Calculated results with some random noise added

hexagonal GaN, Mn$_{\mathrm{Ga}}$-P$_{\mathrm{N}}$ complex; approximate HSE06; complex binding energy for Mn$_{\mathrm{Ga}}^{×}$ + P$_{\mathrm{N}}^{×}$ → (Mn$_{\mathrm{Ga}}$-P$_{\mathrm{N}}$)$^{×}$ (positive if bound): 0.55 eV
bixbyite In$_2$O$_3$, Mg$_{\mathrm{In}}$-Mo$_{\mathrm{In}}$ complex; approximate HSE06 (remark: the host may rearrange around Mg_In(+1)); complex binding energy for Fermi level at the host's own trapped hole's level (positive if bound): 0.5 eV
HfO2 (space group Pca21), N on O's site next to N on O's site; approximate HSE06; complex binding energy for N$_{\mathrm{O}}^{×}$ + N$_{\mathrm{O}}^{•}$ → (N$_{\mathrm{O}}$-N$_{\mathrm{O}}$)$^{•}$ (positive if bound): 2.36 eV
baddeleyite (ZrO$_2$), Ge$_{\mathrm{Zr}}$-N$_{\mathrm{O}}$ complex; approximate HSE06; complex binding energy for Ge$_{\mathrm{Zr}}^{×}$ + N$_{\mathrm{O}}^{••••}$ → (Ge$_{\mathrm{Zr}}$-N$_{\mathrm{O}}$)$^{••••}$ (positive if bound): 1.88 eV
cubic BN, C$_{\mathrm{B}}$-C$_{\mathrm{B}}$ complex; approximate HSE06; complex binding energy for C$_{\mathrm{B}}$′ + C$_{\mathrm{B}}^{•}$ → (C$_{\mathrm{B}}$-C$_{\mathrm{B}}$)$^{×}$ (positive if bound): 1.41 eV
cubic BAs (space group F-43m), interstitial H next to interstitial H; approximate HSE06; complex binding energy for H$_{\mathrm{i}}^{×}$ + H$_{\mathrm{i}}^{×}$ → (H$_{\mathrm{i}}$-H$_{\mathrm{i}}$)$^{×}$ (positive if bound): 2.18 eV
4H-SiC, B$_{\mathrm{C}}$-Vac$_{\mathrm{Si}}$ complex; approximate HSE06 (remark: B_C–v_Si(0) can rearrange into a lower defect; B_C–v_Si can rearrange into a lower defect; v_Si can rearrange into a lower defect); complex binding energy for B$_{\mathrm{C}}^{×}$ + Vac$_{\mathrm{Si}}^{×}$ → (B$_{\mathrm{C}}$-Vac$_{\mathrm{Si}}$)$^{×}$ (positive if bound): 2.06 eV
sinoite (Si$_2$N$_2$O), Al$_{\mathrm{Si}}$-B$_{\mathrm{Si}}$ complex; approximate HSE06; complex binding energy for Al$_{\mathrm{Si}}$′ + B$_{\mathrm{Si}}$′ → (Al$_{\mathrm{Si}}$-B$_{\mathrm{Si}}$)′′ (positive if bound): -0.54 eV
hexagonal La2O3 (space group P-3m1), Y on La's site next to interstitial O; approximate HSE06 (remark: the host may rearrange around O_i(+2)); complex binding energy for Y$_{\mathrm{La}}^{×}$ + O$_{\mathrm{i}}^{••}$ → (Y$_{\mathrm{La}}$-O$_{\mathrm{i}}$)$^{••}$ (positive if bound): 1.38 eV
monoclinic Ga$_2$O$_3$, Li$_{\mathrm{Ga}}$-H$_{\mathrm{i}}$ complex; approximate HSE06 (remark: the host may rearrange around Li_Ga–H_i(+2)); complex binding energy for Li$_{\mathrm{Ga}}^{•}$ + H$_{\mathrm{i}}^{•}$ → (Li$_{\mathrm{Ga}}$-H$_{\mathrm{i}}$)$^{••}$ (positive if bound): 0.37 eV
diamond cubic Si, Se$_{\mathrm{Si}}$-Cl$_{\mathrm{i}}$ complex; approximate HSE06; complex binding energy for Se$_{\mathrm{Si}}^{×}$ + Cl$_{\mathrm{i}}^{•}$ → (Se$_{\mathrm{Si}}$-Cl$_{\mathrm{i}}$)$^{•}$ (positive if bound): 1.72 eV
zinc-blende InP, C$_{\mathrm{P}}$-O$_{\mathrm{P}}$ complex; approximate HSE06; complex binding energy for E$_F$ at the CBM (positive if bound): 0.45 eV
diamond-cubic Ge, B$_{\mathrm{Ge}}$-Sb$_{\mathrm{Ge}}$ complex; approximate HSE06; complex binding energy for neutral defects (positive if bound): 1.11 eV